Read every value below as a machine-learned estimate of what the stated method would give, not as a calculation or measurement. Some random noise has been added.

Entry for the Fe_Si substitutional defect adjacent to the Pd interstitial in Si: ML-predicted HSE06 defect binding energy (pair and separate parts all uncharged, positive means bound) = about 1.5 eV.
Based on ML-predicted HSE06, the interstitial-to-cluster binding energy for the complex formed when an extra vanadium atom between lattice sites joins a cluster of two Ga substituted next to a vacancy in germanium (remark: all defects neutral) is estimated at 2.6 eV.
The ML-predicted HSE06 result for the pair dissociation energy (energy needed to split the neutral pair into isolated neutral defects) of a complex of an interstitial vanadium atom and Sc substituting for Ge at nearest-neighbour separation in SiGe, ordered as zinc blende (the real alloy is random) is 1.9 eV.
The binding energy (drop in energy from two distant neutral defects to one neutral pair) obtained with ML-predicted HSE06 for a single O interstitial next to one Ag atom in place of a host Ge atom in Ge (Fd-3m) is about 0.2 eV.
For a single C2Ge2V defect in Si (Fd-3m) (remark: all defects neutral), we find the ML-predicted HSE06 total vacancy-dopant binding energy to be 2.4 eV.
Applied to the Au_i defect bound to a vacancy whose nearest neighbours include four Bi in Si (Fd-3m) (remark: all defects neutral), ML-predicted HSE06 gives the interstitial-to-cluster binding energy as 0.71 eV.
At the ML-predicted HSE06 level, the total vacancy-dopant binding energy for a monovacancy with two N and two P substituted in its first shell in germanium (remark: all defects neutral) is 6.6 eV.
For the defect binding energy (pair and separate parts all uncharged, positive means bound) of germanium containing substitutional Cu and interstitial Au as nearest neighbours, ML-predicted HSE06 yields 1.6 eV.
For the dopant-decorated vacancy Se4V in silicon with one Li atom in an interstitial position attached (remark: all defects neutral), the incremental interstitial binding energy expected from ML-predicted HSE06 is 1.0 eV.
The entry for an extra Ru atom between lattice sites immediately neighbouring Ru at a site normally held by Ge in germanium records the ML-predicted HSE06 defect binding energy (pair and separate parts all uncharged, positive means bound) as 1.7 eV.
Within the ML-predicted HSE06 approximation, the binding energy for an extra Ni atom between lattice sites immediately neighbouring the Fe interstitial in SiGe (remark: all defects neutral) takes the value 0.9 eV.
System: interstitial Zr held at the B2V cluster in germanium; functional: ML-predicted HSE06; neutral-interstitial binding energy: about 4.8 eV.
Applied to the defect in Ge (Fd-3m) made by adding an extra B atom between lattice sites to a dopant-vacancy complex of composition Si2V, ML-predicted HSE06 gives the attachment energy (one extra neutral interstitial joining a neutral cluster, positive if bound) as about 6.22 eV.
Using ML-predicted HSE06, we find that the pair binding strength (energy by which the neutral pair lies below its separate neutral constituents) for an interstitial Na atom and a substitutional Cd atom on neighbouring sites in Ge (Fd-3m) is 1.53 eV.
Within ML-predicted HSE06, the overall binding energy for a vacancy with one C and one Sn on neighbouring lattice sites in silicon (remark: all defects neutral) comes to about 1.97 eV.
The ML-predicted HSE06 pairwise binding energy for SiGe, ordered as zinc blende (the real alloy is random) containing substitutional H on the Si site and interstitial Au as nearest neighbours (remark: all defects neutral) is about 2.6 eV.
Using ML-predicted HSE06, we find that the binding energy (drop in energy from two distant neutral defects to one neutral pair) for substitutional Sb on the Ge site and the Ta_i defect on neighbouring sites in SiGe (F-43m) is 0.3 eV.
With exchange and correlation described by ML-predicted HSE06, the neutral-state binding energy for As on the Si sublattice and the Cu-on-Si substitution in adjacent positions in the SiGe, ordered as zinc blende (the real alloy is random) lattice is 1.2 eV.
